All values below are estimates from a machine-learned model of what the named method would give, not calculations or measurements. Some random noise has been added.

With the ML-HSE06 functional, the binding energy (cost of moving the two defects far apart, all species neutral) for an extra Na atom between lattice sites directly beside the La-on-Ga substitution in GaN works out to about 0.8 eV.
The table lists the ML-HSE06 association energy (energy released on pairing, with all species neutral) for Sc on the Mo sublattice with an added F atom on top of the layer as its nearest neighbour in monolayer MoSe2 as about 1.3 eV.
In the ML-HSE06 description of C substituting for As as a nearest neighbour of Sb on the B sublattice in BAs (remark: all defects neutral), the pair binding energy is 3.0 eV.
For Cr at an interstitial site directly beside the Bi-on-S substitution in bulk 2H-WS2, the binding energy (separated minus paired, all defects neutral) at the ML-HSE06 level of theory is 0.85 eV.
ML-HSE06 | one Zn atom in place of a host La atom and a vacancy on the O sublattice in adjacent positions in the LaAlO3 lattice | association energy (energy released on pairing, with all species neutral) | about 3.9 eV
We consider a defect pair in Sc2O3 with substitutional Si on the O site next to the W interstitial (remark: all defects neutral), for which the ML-HSE06 pairwise binding energy is 3.86 eV.
The ML-HSE06 result for the association energy (energy released on pairing, with all species neutral) of a pair of adjacent defects in zinc-blende BAs comprising an extra Cl atom between lattice sites and the Bi-on-As substitution is 0.4 eV.
Within the ML-HSE06 approximation, the pairing energy (isolated neutral defects minus neutral pair, positive if bound) for monoclinic ZrO2 containing Na on the Zr sublattice and a single H atom replacing O as nearest neighbours takes the value 2.3 eV.
For a defect pair in zinc-blende CdTe with the V_Te defect next to substitutional W on the Cd site, the neutral-pair binding energy expected from ML-HSE06 is about 0.01 eV.
ML-HSE06 | a complex of substitutional Zn on the Sn site and interstitial Ag at nearest-neighbour separation in SnO2 | neutral-state binding energy | 3.9 eV
Result for the S interstitial taken up by a vacant N site in Si2N2O, ML-HSE06 level, binding energy (neutral pair relative to its separate neutral parts, positive if bound): about 6.5 eV.
The predicted pairing energy (isolated neutral defects minus neutral pair, positive if bound) for F at a site normally held by S with an extra Fe atom on the monolayer as its nearest neighbour in monolayer WS2, using ML-HSE06, is 1.8 eV.
